Surrogate-model predictions

Compound & Theory & Remark & Work of separation [J/m²] \\
\hline
cubic Mo(110)/cubic TlCl(100) & estimated r2SCAN+rVV10 & this method failed a lab check: work of separation & 0.61 \\
cubic Mo$_{3}$Ge(111)/tetragonal In(101) & estimated r2SCAN+rVV10 & - & 2.91 \\
Pnma Ir2Si(001) on P42/mnm IrO2(100) & estimated r2SCAN+rVV10 & - & 2.87 \\
tetragonal MgF$_{2}$(101)/hexagonal GaS(0001) & estimated r2SCAN+rVV10 & - & 0.22 \\